ML-r²SCAN gives Zr3TiCu2 in P4mm a shear modulus of 48.8 GPa.